Estimated by a model fitted to DFT

Ba2NF(0001) (R-3m) on a Ba2HfS4(110) (I4/mmm) substrate by ML-r2SCAN+rVV10 -> work of separation 1 J/m²
KAs(001) (P212121) on a 4H silicon carbide (10-10) substrate by ML-r2SCAN+rVV10 -> work of separation 0.84 J/m²
HoHg(100) (Pm-3m) on a zirconium nitride (100) (Fm-3m) substrate by ML-r2SCAN+rVV10 -> work of separation 2.32 J/m²
tungsten(110)/barium fluoride (111) (fluorite structure) by ML-r2SCAN+rVV10 (remark: this method failed a lab check: a work of adhesion's change between two substrates) -> work of separation 0.73 J/m²
zirconia(111) (Fm-3m) on a SiC2N4(111) (Pn-3m) substrate by ML-r2SCAN+rVV10 -> work of separation 1.32 J/m²
Pnnm RuSb2(110) on R-3m SrCN2(01-12) by ML-r2SCAN+rVV10 -> work of separation 0.4 J/m²
molybdenum phosphide (10-10) (P-6m2) on a sodium(110) (Im-3m) substrate by ML-r2SCAN+rVV10 -> work of separation 1.71 J/m²
TaRu(101) (P4/mmm) on an YMg(110) (Pm-3m) substrate by ML-r2SCAN+rVV10 -> work of separation 3.19 J/m²